Values estimated by a neural network for possibly hypothetical materials (not simulated directly)

film of ThS2(100) on Bi2SiO5(100); ML-r2SCAN+rVV10 (remark: this method failed a lab check); work of separation: 1.5 J m-2
film of TiAlN2(001) [rock salt (100)] on MgAl2O4(100); ML-r2SCAN+rVV10 (remark: this method failed a lab check); work of separation: 2.5 J m-2
film of VN(100) on V3S(110); ML-r2SCAN+rVV10 (remark: this method failed a lab check); work of separation: 3.1 J m-2
film of Ti5Te4(100) on SrSnO3(001); ML-r2SCAN+rVV10 (remark: this method failed a lab check); work of separation: 1.3 J m-2
film of Pt(111) on Ca2Si(011); ML-r2SCAN+rVV10 (remark: this method failed a lab check); work of separation: 3.4 J m-2
film of Pt3Te4(0001) on Si(110), coincidence cell 3; ML-r2SCAN+rVV10 (remark: this method failed a lab check); work of separation: 1.1 J m-2
film of Co2Si(001) on La2SiO5(100); ML-r2SCAN+rVV10 (remark: this method failed a lab check); work of separation: 1.3 J m-2
film of SnS2(0001) on LuNbO4(010); ML-r2SCAN+rVV10 (remark: this method failed a lab check); work of separation: 0.3 J m-2
film of α-W(110) on YBO3(100); ML-r2SCAN+rVV10 (remark: this method failed a lab check); work of separation: 1.5 J m-2
film of Xe(100) on Ba3SiO5(112); ML-r2SCAN+rVV10 (remark: this method failed a lab check); work of separation: 0.1 J m-2
film of rhombohedral LaAlO3(01-12) on ScTaO4(010); ML-r2SCAN+rVV10 (remark: this method failed a lab check); work of separation: 1.7 J m-2
film of ZnSe(110) on YInO3(11-20); ML-r2SCAN+rVV10 (remark: this method failed a lab check); work of separation: 0.8 J m-2
film of MoO3(100) on K(100); ML-r2SCAN+rVV10 (remark: this method failed a lab check); work of separation: 2.0 J m-2
I4/mmm Y2BiO2(001) on F-43m CdSe(110); ML-r2SCAN+rVV10 (remark: this method failed a lab check); work of separation: 1.9 J m-2
film of Te(10-10) on SnSb2Te4(0001); ML-r2SCAN+rVV10 (remark: this method failed a lab check); work of separation: 0.3 J m-2
film of HfS3(001) on Si3Ge(210) [diamond structure (310)]; ML-r2SCAN+rVV10 (remark: this method failed a lab check); work of separation: 0.8 J m-2
film of Al(110) on SiO2(100) [I-42d]; ML-r2SCAN+rVV10 (remark: this method failed a lab check); work of separation: 1.9 J m-2
film of MgAu(110) on δ-Ga2O3(100); ML-r2SCAN+rVV10 (remark: this method failed a lab check); work of separation: 2.0 J m-2
film of TiGa3(001) on Ba2ZrO4(001); ML-r2SCAN+rVV10 (remark: this method failed a lab check); work of separation: 1.1 J m-2
film of YMg(100) on AlB2-type YSi2(10-11); ML-r2SCAN+rVV10 (remark: this method failed a lab check); work of separation: 2.5 J m-2
film of tetragonal PbTiO3(100) on BaCu2S2(001); ML-r2SCAN+rVV10 (remark: this method failed a lab check); work of separation: 1.3 J m-2
film of Nb3B4(001) on tetragonal BaTiO3(100); ML-r2SCAN+rVV10 (remark: this method failed a lab check); work of separation: 3.0 J m-2
film of Hf(10-10) on Tl2PtCl6(100); ML-r2SCAN+rVV10 (remark: this method failed a lab check); work of separation: 2.0 J m-2
Pm-3m BaZrO3(100) on Cmc21 ZrGeTe4(010); ML-r2SCAN+rVV10 (remark: this method failed a lab check); work of separation: 0.3 J m-2
film of AlInP2(100) [zincblende (110)] on Bi2S3(100); ML-r2SCAN+rVV10 (remark: this method failed a lab check); work of separation: 0.6 J m-2
film of TaP(103) on Hf3Ge2(100); ML-r2SCAN+rVV10 (remark: this method failed a lab check); work of separation: 3.3 J m-2
film of VH2(111) on LaGa2(10-12); ML-r2SCAN+rVV10 (remark: this method failed a lab check); work of separation: 1.7 J m-2
film of Bi2In4S9(101) on cubic ZrO2(111); ML-r2SCAN+rVV10 (remark: this method failed a lab check); work of separation: 0.4 J m-2
film of LuRh2(111) on Te(10-10); ML-r2SCAN+rVV10 (remark: this method failed a lab check); work of separation: 2.8 J m-2
film of Mg(10-10) on Li3As(10-10); ML-r2SCAN+rVV10 (remark: this method failed a lab check); work of separation: 0.6 J m-2
P42/mnm GeO2(101) on P42/mnm TiO2(101); ML-r2SCAN+rVV10 (remark: this method failed a lab check); work of separation: 3.4 J m-2
film of Cs(100) on NiGe(001), coincidence cell 3; ML-r2SCAN+rVV10 (remark: this method failed a lab check); work of separation: 1.1 J m-2